However they are worded, all statements below give machine-learned estimates of the named method's results, not calculations or measurements. Some random noise has been added.

Result for P on the O sublattice directly beside a single La atom replacing Sc in bixbyite Sc2O3, ML-estimated HSE06 level, pairing energy (isolated neutral defects minus neutral pair, positive if bound): about 0.06 eV.
Property: association energy (energy released on pairing, with all species neutral); system: a vacancy on the Al sublattice and the Ag-on-Al substitution side by side in α-Al2O3; ML-estimated HSE06 value: about 1.2 eV.
In this work, the binding energy (cost of moving the two defects far apart, all species neutral) for a complex of a single Ni atom replacing Sn and the Sb-on-O substitution at nearest-neighbour separation in SnO2 at the ML-estimated HSE06 level is 3.1 eV.
System: a complex of an empty Se lattice site and an extra Mn atom on the monolayer at nearest-neighbour separation in monolayer MoSe2; functional: ML-estimated HSE06; association energy (energy released on pairing, with all species neutral): about 2.33 eV.
This section concerns the Cl_O substitutional defect in the first coordination shell of one Cl atom in place of a host O atom in TiO2 (P42/mnm), whose pairing energy (isolated neutral defects minus neutral pair, positive if bound) in ML-estimated HSE06 is about 0.1 eV.
In this work, the neutral-pair binding energy (positive when the pair is more stable than its separate neutral parts) for one N atom in an interstitial position and the Cu interstitial side by side in bixbyite Sc2O3 at the ML-estimated HSE06 level is 4.2 eV.
The ML-estimated HSE06 result for the neutral binding energy (referenced to the two isolated neutral defects, positive if pairing is favoured) of a single C vacancy in the first coordination shell of one Hf atom in an interstitial position in 4H-SiC is about 3.8 eV.
ML-estimated HSE06 predicts the binding energy (energy released when two neutral defects form a neutral pair) for an empty Zn lattice site and one As atom in place of a host Se atom on neighbouring sites in ZnSe to be about 0.2 eV.
We report the ML-estimated HSE06 pair binding energy (neutral charge states, negative if unbound) for an interstitial Pd atom and the S_N substitutional defect on neighbouring sites in β-Si3N4 as 1.0 eV.
If ML-estimated HSE06 is used for a single Fe interstitial and H substituting for As on neighbouring sites in GaAs (F-43m), the resulting binding energy (drop in energy from two distant neutral defects to one neutral pair) is 2.61 eV.
The ML-estimated HSE06 neutral complex binding energy for the Li_In substitutional defect and Sb on the In sublattice on neighbouring sites in bixbyite In2O3 is about 4.2 eV.
